Crystal & Space group & Functional & Remark & Result \\
\hline
MgZnTe2 & I-42d & ML-r2SCAN & - & energy of formation -0.80 eV/atom \\
YBiS$_3$ (yttrium bismuth sulfide) & R3m, no. 160 & ML-HSE06+D3 & - & estimated band gap 2.14 eV \\
As-Se-Te-Si glass (18 at.% Se, 9 at.% Te and 7 at.% Si, balance As) & - & ML-r2SCAN+D3 & a learned potential made the glass & formation energy 0.04 eV/atom \\
intermetallic CaYPdAg & Cmme, no. 67 & ML-r2SCAN & - & estimated band gap 0.00 eV \\